# Predictions of a model fitted to DFT (not first-principles results)

Calculations on Co2SbPd7PtAu2 (P-4m2) with ML-r²SCAN yield a cohesive energy of 4.23 eV/atom.
With ML-r²SCAN, we obtain for CdK2SiO4 (Pmn21, no. 31) a refractive index of 1.67.
With ML-r²SCAN, we obtain for La2Ni3PdGe4 (lanthanum nickel palladium germanide) (P-4m2, no. 115) a reflectance (650 nm) of 50.6 %.
With ML-r2SCAN+rVV10, we obtain for KBiO3 (potassium bismuth oxide) (Pm-3m, no. 221) a Young's modulus of 200 GPa.
Calculations on C2H4CdCl2N4 (P21/c, no. 14) with ML-r2SCAN+rVV10 shifted to the HSE06 gap yield a birefringence at long wavelengths of 0.161.
With ML-r2SCAN+rVV10 and r2SCAN, we obtain for RbAlTe2 (rubidium aluminum telluride) (I4/mcm, no. 140) a hole polaron mass of 1.14 m_e.
With ML-r2SCAN+rVV10, we obtain for Bi2OS2 (C2/m, no. 12) an estimated least direct gap slope with log volume of 1.88 eV.
With ML-r2SCAN+rVV10 shifted to the HSE06 gap, we obtain for NiCr2Zn7N8O2 (P-1, no. 2) an efficiency of an ideal solar cell 0.5 μm thick by direct absorption of 19.5 %.
With ML-r2SCAN+rVV10 with HSE06 band edges, we obtain for interstitial H in Cu2CdGeTeSe3 (Cm) (in the growth that favours it most) (remark: further charges may be stable) a formation energy with Fermi level at valence band top (charge +1) of 1.22 eV.
With ML-r²SCAN, we obtain for ordered Ba0.5Sr0.5NiOSe (P3m1, no. 156) (evaluated at temperature T = 300 K) an isochoric heat capacity of 1.81 MJ/(m³ K).
With ML-r²SCAN, we obtain for Y2Cu4Au3Sn intermetallic (P2221, no. 17) a lowest plasma frequency of 3.28 eV.
With ML-r2SCAN+U, we obtain for FeTlF5 (iron thallium fluoride) (Immm, no. 71) a largest spin moment within a sphere of 3.91 μB.
Calculations on PtKIO6 (P-31c, no. 163) with ML-r2SCAN shifted to the HSE06 gap yield an efficiency of an ideal solar cell 0.5 μm thick by direct absorption of 0.0 %.
Calculations on CuCoTa4PC (P-3m1, no. 164) with ML-r²SCAN yield a vibrational free energy (298 K) of -2 meV/atom.
With ML-r²SCAN, we obtain for LaMg2LiGe (lanthanum magnesium lithium germanide) (I4mm, no. 107) a resistivity times mean free path of 29.2 ×10⁻¹⁶ Ω m².
With ML-r2SCAN+rVV10 with HSE06 band edges, we obtain for F_S in NbS3 (niobium sulfide) (P-1, no. 2) (at the defect's most favorable μ limit) (remark: further charges may be stable) a formation energy with Fermi level at valence band top (charge -1) of 1.69 eV.